Surrogate-model predictions for materials that may not exist.

formula & space group & functional & imaginary part of the interband dielectric function at 3 eV \\
\hline
Ga$_{4}$PtNi$_{3}$ & R3 & ML-r2SCAN & 15.4 \\
Te$_{2}$Co$_{2}$Zn & P4/mbm & ML-r2SCAN & 12.8 \\
Ga$_{2}$Ni$_{6}$P & P-3c1 & ML-r2SCAN & 9.4 \\
Mn$_{2}$Pu & I4$_{1}$/amd & ML-r2SCAN & 15.1 \\
SeAg & Pm-3m & ML-r2SCAN & 2.69 \\
MgZr2Pd3 & P4/mmm & ML-r2SCAN & 6.90 \\
Sr4ZrB3N6 & Im-3m & ML-r2SCAN & 0.737 \\
Hf$_{10}$Ru$_{2}$Zr & Fmmm & ML-r2SCAN & 16.1 \\
GaCrZr$_{2}$ & P4/mmm & ML-r2SCAN & 22.7 \\
GaMg$_{2}$FeBa & P4/mmm & ML-r2SCAN & 12.3 \\
RhCoSi & P4/nmm & ML-r2SCAN+rVV10 & 15.8 \\
MgLa$_{2}$C$_{3}$Si$_{4}$ & P-4m2 & ML-r2SCAN & 12.1 \\
Hf5Pt6Ni & Immm & ML-r2SCAN & 13.4 \\
SnCuZr$_{2}$ & P4/mmm & ML-r2SCAN & 13.6 \\
SnRh$_{2}$Ag$_{2}$ & Fdd2 & ML-r2SCAN & 11.2 \\
V$_{4}$MoMg & F-43m & ML-r2SCAN & 20.3 \\
AgRh$_{3}$Hf$_{8}$ & P4/mmm & ML-r2SCAN & 16.3 \\
Cu$_{10}$ScLa & Pmmm & ML-r2SCAN & 10.2 \\
Mo$_{6}$Nb$_{5}$Mg & Immm & ML-r2SCAN & 22.0 \\
AlPdAuZr & Cmmm & ML-r2SCAN+rVV10 & 11.0 \\
YCuNiAu3 & Cmcm & ML-r2SCAN & 10.2 \\
NiCo$_{2}$Sc$_{5}$ & I4/mcm & ML-r2SCAN & 14.4 \\
In$_{3}$Au$_{2}$Ca$_{2}$ & Cmmm & ML-r2SCAN & 7.77 \\
Y6RhAs2S3 & C2/m & ML-r2SCAN & 8.0 \\